Surrogate-model predictions for materials that may not exist (not simulated directly).

* Sr4Na12Te5O17 (#79): ML-DFT (r2SCAN) bulk modulus 48.7 GPa
* Pd5Au2Sn (I4/mmm): ML-DFT (r2SCAN) bulk modulus 169 GPa